Estimates, from a fitted model

# ML-estimated bandgap [eV]; ML-estimated energy of formation [eV/atom]; ML-estimated modulus of elasticity [GPa]; ML-estimated bulk modulus [GPa]
K0.95Rb0.05SrCO3F 6.4 -2.64 58 49.1
Cd0.06Hg0.94PdI (cadmium mercury palladium iodide) 1.4 -0.35 39.4 39.1
Li3Ga3Sb3As 0.58 -0.42 54 41.0
Ca3Gd2(PS4)4 3.1 -1.31 48.1 41.4
Ba0.8Sr0.2ZnF4 7.4 -3.42 66 58
TlNaGeSe3 1.9 -0.61 25.7 21.0
Br0.8Cl0.2 (Cmce) 2.1 -0.10 12.2 7.9
CsRbSi2O5 6.7 -2.86 57 39.5